Estimated by a model fitted to DFT

| Formula | Theory | Remark | Ideal work of separation [J m-2] |
|---|---|---|---|
| Fm-3m Co2MnGe(100) on C2/m Pt3Si(110) | estimated r²SCAN+rVV10 | - | 4.2 |
| P63/mmc Mg(0001) on P42/mnm ZnF2(101) | estimated r²SCAN+rVV10 | this method failed a lab check: work of separation | 1.9 |